# Machine-learning estimates (not first-principles results)

the IrTe2/1L BiOBr junction was studied in ML-r²SCAN+rVV10, where its work of separation without relaxation equals 0.23 J/m².

Dy3NaSnS7 (P63) was studied in ML-r2SCAN, where its ε(0) equals 15.6.